Surrogate-model predictions

crystal	symmetry	system	method	association energy for v_O(-2) + Li_i(+1) → v_O–Li_i(-1) [eV]
HfO2	Pca21	nearest-neighbour configuration of the V_O defect and the Li_i defect	ML-HSE06	1.64